# Output of a DFT surrogate for real and hypothetical materials

Calculations on the (114) surface of Pd3Cr4Cu (space group I4/mmm, No. 139) with ML-r²SCAN yield an adsorption energy of F by r2SCAN of -1.54 eV.
With ML-r²SCAN, we obtain for the (11-20) surface of LaPdAuZn (space group R3m, No. 160) an adsorption energy of CO by r2SCAN of -1.24 eV.
Calculations on the (100) surface of ordered Ga0.2Al0.8N (space group Imm2, No. 44) with an ML model of the study of adsorption in HSE06+D4 (starting from r2SCAN+rVV10's structures) yield an adsorption energy of O by HSE06+D4 of 1.34 eV.
Calculations on the (100) surface of PdAlGe (space group P21/m, No. 11) with ML-RPBE yield an adsorption energy of C by RPBE of 3.88 eV.
With an ML model of the study of adsorption in HSE06 (starting from r2SCAN's structures), we obtain for the (10-11) surface of NdMgMn12Al2Fe3 (space group P-3m1, No. 164) an adsorption energy of O by HSE06 of -1.75 eV.
With an ML model of the study of adsorption in HSE06 (starting from r2SCAN+rVV10's structures), we obtain for the (001) surface of Sr8Zn2In (space group P-1, No. 2) an adsorption energy of CO by HSE06 of -1.18 eV.
With ML-RPBE, we obtain for the (0001) surface of Cu2Au2Zn3 (space group R-3m, No. 166) an adsorption energy of H by RPBE of 0.35 eV.
With ML-RPBE, we obtain for the (100) surface of Ag3PSe3 (space group I4132, No. 214) an adsorption energy of H by RPBE of 0.53 eV.
Calculations on the (001) surface of K5(O2)Br3 (space group P4/mbm, No. 127) with ML-RPBE yield an adsorption energy of H by RPBE of 0.39 eV.
Calculations on the (001) surface of TaSc2O2 (space group I4/mmm) with ML-RPBE yield an adsorption energy of CO by RPBE of -1.29 eV.
With an ML model of the study of adsorption in HSE06 (starting from r2SCAN's structures), we obtain for the (100) surface of MnAlBe2 (space group Fm-3m, No. 225) an adsorption energy of H by HSE06 of -0.58 eV.
Calculations on the (101) surface of Mn15Co18Si5C2 (space group C2/m, No. 12) with ML-RPBE yield an adsorption energy of O by RPBE of -0.83 eV.